rhombohedral BiScTeS (R3m, No. 160); ML-r²SCAN; crystal binding energy relative to isolated atoms: 3.99 eV atom⁻¹
film of trigonal CaMg2N2(0001) on tetragonal Si3Ge(112) [diamond structure (110)]; ML-r²SCAN+rVV10 with HSE06 band edges; CBO (CaMg2N2 relative to Si3Ge): 1.60 eV
(010)-oriented orthorhombic LaSr2NbN4 surface (Pmn21, No. 31); ML-r²SCAN; offset of occupied surface levels above the VB edge: 0.193 eV
orthorhombic Y2PdMn6 (Cmmm, No. 65); ML-r²SCAN; speed of sound (longitudinal): 4.60 km/s
tetragonal Li2BeGeS4 (I-42m, No. 121); ML-r²SCAN and r²SCAN+rVV10; refractive index anisotropy (Δn): 0.080
rhombohedral YNiAs2 (R-3m, No. 166); ML-r²SCAN; product of bulk resistivity and mean free path (ρ0λ) along the optimal axis: 15.1 ×10⁻¹⁶ Ω m²
monoclinic Sc4TeTi4 (C2/m, No. 12); ML-r²SCAN; ρλ along the worst axis: 63 ×10⁻¹⁶ Ω m²
tetragonal Ba2ZnCl6 (P42/ncm, No. 138); ML-r²SCAN; heat of formation with spin-orbit effects included: -2.42 eV atom⁻¹
Ca2BrIF2 (P4mm), at 300 K; ML-r²SCAN; upper cut-off frequency enclosing 90% of the integrated spectral thermal conductivity κ(ω): 240 1/cm
orthorhombic WRuIr2 (Cmcm, No. 63); ML-r²SCAN; reflectance at 633 nm: 57.8 %
orthorhombic RbAgThSe3 (Cmcm, No. 63); ML-r²SCAN+SOC; r2SCAN+SOC band gap: 2.31 eV
rhombohedral RhPdPt4 (R-3, No. 148); ML-r²SCAN+rVV10; D(EF): 1.40 per eV per atom